ML-r2SCAN+rVV10 gives P63/mcm Sc5Si3(10-10) on P42/mnm SnO2(100) (remark: this method failed a lab check) a work of separation per unit area of 4.72 J/m2.
ML-r2SCAN+rVV10 predicts that a film of Ba$_4$Sb$_2$O(001) on SrMg$_2$Bi$_2$(0001) (remark: this method failed a lab check) has a work of separation per unit area of 0.77 J/m2.
ML-r2SCAN+rVV10 gives a film of Cr$_5$B$_3$(101) on CdZnTe$_2$(100) [zincblende (110)] (remark: this method failed a lab check) a work of separation per unit area of 1.96 J/m2.
ML-r2SCAN+rVV10 gives a film of PtSn(10$\bar{1}$0) on hexagonal YSi$_2$(10$\bar{1}$0) (remark: this method failed a lab check) a work of separation per unit area of 1.73 J/m2.
ML-r2SCAN+rVV10 predicts that P-3m1 Er2O2Se(01-11) on P21/c TaON(11-1) (remark: this method failed a lab check) has a work of separation per unit area of 1.48 J/m2.
ML-r2SCAN+rVV10 gives a film of KHoS$_2$(0001) on cubic CdSe(110) (remark: this method failed a lab check) a work of separation per unit area of 0.26 J/m2.
ML-r2SCAN+rVV10 predicts that P63/m Nb3Se4(10-10) on P2/c ZnWO4(110) (remark: this method failed a lab check) has a work of separation per unit area of 1.29 J/m2.
ML-r2SCAN+rVV10 predicts that a film of Ag$_3$Sn(100) on Ti$_3$O(0001) (remark: this method failed a lab check) has a work of separation per unit area of 3.24 J/m2.
ML-r2SCAN+rVV10 predicts that Fd-3m SrPd2(111) on C2/m As2Te3(001) (remark: this method failed a lab check) has a work of separation per unit area of 1.91 J/m2.
ML-r2SCAN+rVV10 gives a film of rhombohedral Al$_2$O$_3$(0001) on Rb$_2$PtC$_2$(11$\bar{2}$0), fit 2 (remark: this method failed a lab check) a work of separation per unit area of 1.29 J/m2.
ML-r2SCAN+rVV10 gives Fm-3m Ir(100) on P63/mmc CaIn2P2(10-10), fit 2 (remark: this method failed a lab check) a work of separation per unit area of 2.30 J/m2.
ML-r2SCAN+rVV10 gives a film of La$_2$Zr$_2$O$_7$(110) on BaHfN$_2$(001) (remark: this method failed a lab check) a work of separation per unit area of 0.90 J/m2.